Estimates, from a fitted model

Columns: ML-estimated volume per atom V₀ [Å³]; ML-estimated shear modulus G [GPa]; ML-estimated Debye θ [K]; ML-estimated enthalpy of formation [eV per atom]
BaCeGe2S6 is 25 20.4 251 -1.45
AlBiOCl4 is 26 9.7 177 -1.70
Cr₀.₉₆Ru₀.₀₄Si₂ is 12.0 152 787 -0.29
Al₂SnCl₈ (tin(II) tetrachloroaluminate) is 29 5.5 162 -1.61
NaC3N5 is 12.8 10.4 322 0.15
RbGa₃S₂O₆F₆ is 14.0 23.0 328 -2.23
KB2PS6 is 21 10.9 251 -0.68
AgLiZnGeSe₄ is 24 17.7 224 -0.63